According to ML-r2SCAN+rVV10, bilayer Mg(OH)2 (remark: this method failed a lab check) has a work of adhesion of 0.553 J/m².

At the ML-r2SCAN+rVV10 level, a stack of two Ca2CuO2Br2 monolayers (remark: this method failed a lab check) shows a work of adhesion of 0.274 J/m².

According to ML-r2SCAN+rVV10, bilayer Ta2LiS4 (remark: this method failed a lab check) has a work of adhesion of 0.391 J/m².

According to ML-r2SCAN+rVV10, a stack of two Zr5P2Te4 monolayers (remark: this method failed a lab check) has a work of adhesion of 0.381 J/m².

At the ML-r2SCAN+rVV10 level, a stack of two CaHI monolayers (remark: this method failed a lab check) shows a work of adhesion of 0.229 J/m².

According to ML-r2SCAN+rVV10, a stack of two LiNH3Br monolayers (remark: this method failed a lab check) has a work of adhesion of 0.303 J/m².

According to ML-r2SCAN+rVV10, bilayer NbOsS4 (remark: this method failed a lab check) has a work of adhesion of 0.370 J/m².

At the ML-r2SCAN+rVV10 level, a stack of two YCI monolayers (remark: this method failed a lab check) shows a work of adhesion of 0.238 J/m².

According to ML-r2SCAN+rVV10, bilayer SiGe (remark: this method failed a lab check) has a work of adhesion of 0.341 J/m².

At the ML-r2SCAN+rVV10 level, a stack of two AgCN2H3 monolayers (remark: this method failed a lab check) shows a work of adhesion of 0.357 J/m².

At the ML-r2SCAN+rVV10 level, bilayer In2S5 (remark: this method failed a lab check) shows a work of adhesion of 0.380 J/m².

At the ML-r2SCAN+rVV10 level, bilayer PbO (remark: this method failed a lab check) shows a work of adhesion of 0.352 J/m².

At the ML-r2SCAN+rVV10 level, a stack of two Cu2As4Te3Cl2 monolayers (remark: this method failed a lab check) shows a work of adhesion of 0.331 J/m².

At the ML-r2SCAN+rVV10 level, a stack of two Ni3Pb2Te2 monolayers (remark: this method failed a lab check) shows a work of adhesion of 0.483 J/m².

According to ML-r2SCAN+rVV10, a stack of two VNi2Te2 monolayers (remark: this method failed a lab check) has a work of adhesion of 0.381 J/m².

At the ML-r2SCAN+rVV10 level, a stack of two FeCl2 monolayers (remark: this method failed a lab check) shows a work of adhesion of 0.207 J/m².